Rough figures, taken from calculations and perturbed at random

When interstitial C complexed with As substituting for Si (C_i–As_Si) in 4H-SiC is calculated with approximate HSE06, the pair binding energy (As_Si^{•} + C_i^{×} -> (As_Si–C_i)^{•}, isolated defects minus complex) is -0.52 eV.

We ran approximate HSE06 on Fe substituting for Ga complexed with Cd substituting for Ga (FeGa–CdGa) in GaN and found that its pair binding energy (Cd_Ga^{×} + Fe_Ga^{×} -> (Cd_Ga–Fe_Ga)^{×}, isolated defects minus complex) is 0.65 eV.

We ran approximate HSE06 on F on O's site next to Hf on Si's site in α-quartz SiO2 (P3221) and found that its pair binding energy (EF at the CBM, isolated defects minus complex) is 1.04 eV.

When a vacancy of Al next to a vacancy of N in wurtzite AlN (P63mc) is calculated with approximate HSE06, the trap level Et − Ev (2+/+) is 1.08 eV.

When interstitial Cr diffusion in HfO2 (Pca21) (polar orthorhombic, q=0, unpaired electrons: 2) is calculated with approximate r2SCAN (remark: If the spin changes on the way, to 4 unpaired electrons, the barrier in r2SCAN could be as low as 1.75 eV; If the spin changes on the way, to 4 unpaired electrons, the barrier in HSE06 could be as low as 1.60 eV), the migration barrier along [0 0 1] is 2.87 eV.

When Y substituting for Zr complexed with N substituting for O (YZr–NO) in monoclinic ZrO2 is calculated with approximate HSE06, the pair binding energy (N_O′ + Y_Zr′ -> (N_O–Y_Zr)′′, isolated defects minus complex) is -0.42 eV.

We ran approximate r2SCAN on vacancy-mediated As diffusion on the N sublattice in TiN and found that its migration barrier for 3D diffusion is 3.78 eV.

When vacancy-mediated Ru diffusion on the Au sublattice in Au is calculated with approximate r2SCAN, the migration barrier for 3D diffusion is 1.07 eV.

We ran approximate HSE06 on interstitial Cu complexed with C substituting for O (Cu_i–C_O) in sapphire (Al2O3) (remark: C_O–Cu_i(+4) may not be converged; a level of C_O–Cu_i may be missing) and found that its pair binding energy (C_O^{••} + Cu_i^{••} -> (C_O–Cu_i)^{••••}, isolated defects minus complex) is 0.32 eV.

When F on O's site next to a vacancy of Sc in cubic Sc2O3 (Ia-3) is calculated with approximate HSE06, the pair binding energy (EF at the CBM, isolated defects minus complex) is 0.88 eV.

We ran approximate HSE06 on Y substituting for Hf complexed with Mg substituting for Hf (YHf–MgHf) in ordered Hf0.5Zr0.5O2 (Pc) (alloy in an ordered configuration) (remark: Mg_Hf–Y_Hf(-3) can rearrange into a lower defect; Mg_Hf–Y_Hf can rearrange into a lower defect) and found that its trap level Et − Ev (−/3−) is 1.94 eV.

We ran approximate HSE06 on Zn on In's site next to Zr on In's site in bixbyite In2O3 (Ia-3) and found that its pair binding energy (Zn_In′ + Zr_In^{•} -> (Zn_In–Zr_In)^{×}, isolated defects minus complex) is 0.46 eV.

When Zn on a lattice site complexed with B on a lattice site (ZnSi–BSi) in Si is calculated with approximate HSE06, the pair binding energy (neutral defects, isolated defects minus complex) is 0.67 eV.

When interstitial H complexed with Li substituting for Ga (H_i–Li_Ga) in β-Ga2O3 is calculated with approximate HSE06, the trap level Et − Ev (0/−) is 0.94 eV.

We ran approximate r2SCAN on interstitial B diffusion in GeO2 (P42/mnm) (rutile, q=+3) and found that its migration barrier along [0 0 1] is 1.1 eV.

We ran approximate r2SCAN on vacancy-mediated Ga diffusion on the Ta sublattice in TaN (P-6m2) (WC-type) and found that its migration barrier within the (0 0 1) plane is 2.87 eV.

We ran approximate HSE06 on Ti substituting for Hf complexed with F substituting for O (TiHf–FO) in zircon-type HfSiO4 (remark: some electrons of F_O–Ti_Hf(-4) may be the host's own) and found that its trap level Et − Ev (3−/4−) is 7.04 eV.

We ran approximate HSE06 on a tellurium–cadmium divacancy (VTe–VCd) in CdTe and found that its pair binding energy (EF at the CBM, isolated defects minus complex) is 0.78 eV.

When Mg on B's site next to interstitial H in h-BN (P63/mmc) is calculated with approximate HSE06, the pair binding energy (Mg_B′ + H_i′ -> (Mg_B–H_i)′′, isolated defects minus complex) is 0.1 eV.